# Approximate values from a learned model (not first-principles results)

compound & symmetry & theory & v$_t$ [km s⁻¹] \\
\hline
V$_2$SrB$_6$ & Immm, orthorhombic & ML-r2SCAN meta-GGA & 5.93 \\